ML estimates for known or invented materials (not simulated directly):

With ML-r2SCAN+rVV10, we obtain for GaP3N6 in P-1 a predicted smallest valence-to-conduction band separation at the same k-point of 3.92 eV.
Calculations on Cu4K2Se3 in C2/m with ML-HSE06 hybrid DFT yield a predicted smallest valence-to-conduction band separation at the same k-point of 0.71 eV.